Approximate values from a learned model for materials that may not exist (not simulated directly).

With ML-DFT (r2SCAN), we obtain for VZnInPt6Au7 in P1 a states at the Fermi level of 0.436 per eV per atom.
Calculations on Sm2Zr2S7 in Pm with ML-hybrid DFT (HSE06) yield a refractive index of 2.83.
Calculations on LaPd2AgIn4 in R-3m with ML-DFT (r2SCAN) yield an interband ε2 (0.75 eV) of 41.4.
Calculations on Y2CrAlN in P4/mmm with ML-DFT (r2SCAN) yield a reflectance (dip in reflectance) of 46.4 %.
Calculations on Li2FeOF4 in Cc with ML-r²SCAN+U yield a distance to the next conduction band of its spin of 0.08 eV.
Calculations on Zn3Cd9Bi4Te18 in C2 with ML-r²SCAN+rVV10 and r²SCAN yield a mean longitudinal polar phonon of 16.1 meV.
Calculations on NaAgTa2Se4 in P-3m1 with ML-DFT (r2SCAN) yield a hole density of states mass of 1.06 m_e.
Calculations on CuSbO2Br in P21/m with ML-r²SCAN+rVV10 shifted to the HSE06 gap yield a birefringence at long wavelengths of 0.38.